Approximate values: calculated results with some random noise added.

For a system consisting of a nearest-neighbor Ca_Ga–Cd_Ga pair in alpha-GaN, the approximate r2SCAN minimum energy found with respect to the nearest pair for charge -2 and defect–defect distance 4.5 Å is -0.37 eV.
Next is a nearest-neighbor F_O–F_O pair in periclase (MgO), where approximate r2SCAN puts the metastable (1+/0) CTL above the VBM at 5.2 eV.
Within the approximate HSE06 approximation, the 3D migration barrier for N_i diffusion in α-quartz GeO2 (P3121, charge state -1) takes the value 1.36 eV.
The free energy change per solute atom on segregation from the bulk to grain boundaries obtained with approximate r2SCAN for Br in Au at 600 K is about -0.67 eV.
When a vacancy of O next to a vacancy of Y in cubic Y2O3 (Ia-3) is treated with approximate r2SCAN, the minimum energy found with respect to the nearest pair for charge -1 and defect–defect distance 4.49 Å is about 1.78 eV.
With the approximate r2SCAN+rVV10 with HSE06 band edges functional, the valence band lineup (Cu2WS4 measured from Bi2Te2S) for Bi2Te2S on Cu2WS4 (remark: this method failed a lab check: barrier for holes) works out to about -0.6 eV.
Result for In substituting for Ge or Si at the Si/Si0.75Ge0.25(001) interface (1.66×10¹⁴ per cm²) (remark: the alloy is an ordered stand-in), approximate r2SCAN level, energy change on moving the impurity from the main interface site to the Si site in the second atomic layer of Si0.75Ge0.25: about 0.0 eV.
For the interface of Si with Si1−xGex (x = 0.8125), (110) orientation, at the in-plane lattice constant of Si, the valence band lineup (Si measured from Si0.1875Ge0.8125) expected from approximate HSE06 with spin–orbit coupling is -0.98 eV.
Property: 3D migration barrier; system: silicon-vacancy-assisted migration of silicon-site indium in diamond-cubic Si (Fd-3m, charge state -1) (remark: In r2SCAN, at the lowest form, the triplet lies only +0.02 eV from the closed shell before it relaxes, and it has a path only in the smaller cell); approximate r2SCAN value: 1.98 eV.
Turning to the 1L phosphorene/Ag(110) interface, the approximate r2SCAN+rVV10 energy per unit area to separate the interface into unrelaxed slabs amounts to 1.03 J m⁻².
Note that the approximate HSE06 complex binding energy for (Ti_Al-Y_Al)²⁻ from Ti_Al¹⁻ + Y_Al⁰ + e⁻ (positive means attraction) for a nearest-neighbor Ti_Al–Y_Al pair in corundum (Al2O3) is 0.28 eV.
